Estimated by a model fitted to DFT

* hexagonal Re(0001) on top of cubic CsF(100): ML-estimated r2SCAN+rVV10 (remark: this method failed a lab check: work of separation) work of separation 0.5 J/m²
* Pm-3m Ti3AlC(111) on P-6m2 WC(11-20): ML-estimated r2SCAN+rVV10 work of separation 6.11 J/m²
* hexagonal Ti2InN(0001) on top of orthorhombic VB(010): ML-estimated r2SCAN+rVV10 work of separation 5.7 J/m²
* tetragonal Zr9S2(001) on top of half-Heusler NdPdBi(100): ML-estimated r2SCAN+rVV10 (remark: this method failed a lab check: work of separation) work of separation 2.59 J/m²
* P63/m Ti3Se4(10-10) on P213 PtAl(110): ML-estimated r2SCAN+rVV10 work of separation 1.88 J/m²
* tetragonal TiH2(101) on top of tetragonal Mo2B(211): ML-estimated r2SCAN+rVV10 work of separation 3.6 J/m²
* hexagonal AuSn(10-11) on top of γ′-Cu3Al(100): ML-estimated r2SCAN+rVV10 work of separation 2.07 J/m²
* cubic Pd3Sn(100) on top of monoclinic Ni3Sn4(100): ML-estimated r2SCAN+rVV10 work of separation 3.26 J/m²
* hexagonal SrAg5(10-10) on top of cubic TiIr3(111): ML-estimated r2SCAN+rVV10 work of separation 2.67 J/m²
* monoclinic CoGe(100) on top of orthorhombic Bi2O2S(021): ML-estimated r2SCAN+rVV10 (remark: this method failed a lab check: work of separation) work of separation 1 J/m²
* fcc Ni(100) on top of β-W(100): ML-estimated r2SCAN+rVV10 work of separation 5.74 J/m²
* cubic NbO(100) on top of tetragonal V8N(100): ML-estimated r2SCAN+rVV10 work of separation 4.76 J/m²
* cubic CrN(100) on top of cubic BaS(100): ML-estimated r2SCAN+rVV10 work of separation 0.79 J/m²
* rutile RuO2(100) on top of fluorite-type PtIn2(110): ML-estimated r2SCAN+rVV10 work of separation 1.71 J/m²
* Pna21 MgGeN2(010) on Pnma SrCO3(100): ML-estimated r2SCAN+rVV10 work of separation 0.84 J/m²
* Fm-3m DyH2(110) on Fm-3m ZrN(100): ML-estimated r2SCAN+rVV10 work of separation 1.55 J/m²
* cubic LaSn3(100) on top of hexagonal WC(10-10): ML-estimated r2SCAN+rVV10 work of separation 2.6 J/m²
* R-3m Bi(0001) on P21/c SrBiO3(011): ML-estimated r2SCAN+rVV10 (remark: this method failed a lab check: work of separation) work of separation 0.52 J/m²
* hexagonal YCu5(0001) on top of cubic PdCu3(111): ML-estimated r2SCAN+rVV10 work of separation 3.53 J/m²
* hexagonal CdS(11-20) on top of cubic Na2Se(110): ML-estimated r2SCAN+rVV10 work of separation 0.46 J/m²
* rhombohedral Bi(0001) on top of fluorite-type NiSi2(111): ML-estimated r2SCAN+rVV10 work of separation 0.61 J/m²
* L12 VRh3(100) on top of trigonal CaCd2P2(0001): ML-estimated r2SCAN+rVV10 (remark: this method failed a lab check: work of separation) work of separation 2.17 J/m²
* fcc Co(100) on top of orthorhombic CaTi2O4(010): ML-estimated r2SCAN+rVV10 work of separation 2.75 J/m²
* cubic YIr2(100) on top of cubic YP(100): ML-estimated r2SCAN+rVV10 work of separation 2.22 J/m²